Gd4N2S3 in C2/m by ML-HSE06 with spin-orbit coupling where it matters, averaged at 300 K, over all directions -> mean hole mass in HSE06 0.90 mₑ
Zn4SSe3 in R3m, Al on Zn's site by ML-r2SCAN+rVV10 with HSE06 band edges (remark: further charges may be stable) -> transition level above valence band (+1/0) 2.49 eV